Approximate values from a learned model for known or invented materials (not simulated directly)

Calculations on Co1 Mo1 P1 in F-43m, No. 216 with ML-r2SCAN yield a plasma frequency ω_p of 2.6 eV. With ML-r2SCAN, we obtain for a Fe3W/a-SiO2 stack (remark: a learned potential made the glass; this method failed a lab check) an eWF of 4.2 eV. Calculations on a Sn atom occupying a Se lattice site (SnSe) in Mg6 S1 Se5 in C2/m, No. 12 with ML-r2SCAN with HSE06 band edges (remark: further charges may be stable) yield a (+/0) thermodynamic transition level above the valence band edge of 1.6 eV. Calculations on Sm2MgS4 in Fd-3m with ML-r2SCAN, without spin-orbit coupling, over all directions yield an electron effective mass of 0.4 m_e. With ML-RPBE, we obtain for the (10-10) Ni3 Os1 Tm2 surface in P6_3/mmc, No. 194 a C adsorption energy (RPBE) of 1.5 eV. With ML-HSE06, we obtain for Nd1 O6 Sr2 W1 in P2_1/c, No. 14 an electronic contribution to the dielectric constant of 4.4. With ML-r2SCAN, we obtain for the (10-11) Ir2 O6 Sr1 surface in P-31m, No. 162 a surface energy σ of 0.9 J/m^2. Calculations on Ni2Si(100) (Pnma) on a Mo(100) (Im-3m) substrate with ML-r2SCAN+rVV10 (remark: this method failed a lab check) yield an interface separation energy of 5.1 J/m^2. With ML-r2SCAN, we obtain for a neutral Al vacancy in Al3B4O5 in P-1 (Al-rich) an energy of formation of 2.5 eV. Calculations on amorphous BH (atomic ratio B:H = 77:23, 2.269 g/cc) with ML-r2SCAN+rVV10 (remark: a learned potential made the glass) yield a Young modulus of 321 GPa. Calculations on the (001) ordered RhIn0.25Ga0.75 surface in I4/mmm, No. 139 with ML-r2SCAN+rVV10 yield a work function Φ of 4.1 eV. Calculations on Se in dilute solid solution in Ag with ML-r2SCAN yield an enthalpy of solution from the pure element of 0.1 eV. With ML-HSE06, we obtain for ordered Ga0.5Al0.5As0.5P0.5 in I2_12_12_1, No. 24 a predicted band-gap energy of 2.1 eV. With ML-r2SCAN, we obtain for a crystalline Ca3HfN4/a-ZrO2 stack, interfacial oxygen 4.5 nm⁻² (remark: a learned potential made the glass; this method failed a lab check) an eWF of 3.7 eV. With ML-r2SCAN, we obtain for Co1 Ho1 P1 in P6_3/mmc, No. 194 a bulk resistivity at room temperature of 39 micro-ohm cm. Calculations on amorphous Sn0.49Zn0.22W0.18In0.11Ox with ML-r2SCAN with HSE06's shift (remark: a learned potential made the glass; this method failed a lab check) yield a predicted E_g (Tauc) of 3.2 eV. Calculations on a neutral Pm vacancy (VPm) in Ge1 O5 Pm2 in P2_1/c, No. 14 (Pm-rich chemical potentials) with ML-r2SCAN+U yield an energy of formation of 13.5 eV. Calculations on amorphous SiTaSrOx (Si:Ta:Sr = 90:7:3) with ML-r2SCAN (remark: a learned potential made the glass) yield a formation energy per atom (ΔE_f) of -2.9 eV atom⁻¹. With ML-r2SCAN+rVV10, we obtain for monolayer GeSe on Ti2CCl2 a work per unit area to rigidly separate the interface of 0.3 J/m^2. With ML-r2SCAN, we obtain for the In–Co antisite pair in Co2 In1 Ni1 in Cm, No. 8 (charge: 0) a ΔE for site exchange of a nearby atom pair of 0.4 eV. Calculations on the (301) surface of As2Sb2TeSe5 in P21/m with ML-r2SCAN+rVV10 yield a surface energy σ of 0.2 J/m^2. Calculations on Sb(0001) on ZrSiO4(100) (zircon structure) with ML-r2SCAN+rVV10 with HSE06 band edges yield an n-type Schottky barrier of 2.0 eV. Calculations on TiAl(101)/ZnAl2O4(001) (spinel structure) with ML-r2SCAN+rVV10 (remark: this method failed a lab check) yield a work of interfacial separation per unit area of 1.3 J/m^2. With ML-r2SCAN with hybrid band edges, we obtain for an a-La0.5Si0.5O1.5N0.17/4H-SiC gate stack (remark: a learned potential made the glass; this method failed a lab check) a conduction-edge offset (insulator relative to the semiconductor) of 1.6 eV. With ML-r2SCAN+rVV10 with HSE06 band edges, we obtain for the 1L PdS2/ZrN(100) interface (remark: this method failed a lab check) an n-type Schottky barrier of 0.9 eV. With ML-r2SCAN, we obtain for Cs2 K1 Na2 O6 Re1 in C2/m, No. 12 a hole effective mass m_p* of 8 m_e. With ML-HSE06, we obtain for C30H34O8 in C2 a predicted band-gap energy of 4.1 eV. With ML-r2SCAN, we obtain for the (11-1) Fe1 O3 W1 surface in C2/m, No. 12 (from the bulk band edges) a valence band maximum below the vacuum level of 4.7 eV. With an ML model of a dielectric-dependent hybrid+SOC, we obtain for the β-(Al0.375Ga0.625)2O3/β-Al0.75In0.25GaO3 heterojunction on a (−201) β-Al0.25In0.25Ga1.5O3 substrate (remark: this method failed a lab check) a valence band offset ΔE_v (positive if lower in the second layer) of -0.1 eV. With ML-r2SCAN+rVV10, we obtain for Al1 Sb4 Tl3 in Pmma, No. 51 a ΔH_f of 0.0 eV atom⁻¹. Calculations on C1 Ga1 Sc3 in Pm-3m, No. 221 with ML-r2SCAN, quasi-harmonic to first order yield an average linear CTE at room temperature (r2SCAN) of 8 10⁻⁶/K. Calculations on the (11-21) Ag2 Ge1 surface in P-62m, No. 189 with ML-RPBE yield a DFT-RPBE COOH adsorption energy of 0.1 eV.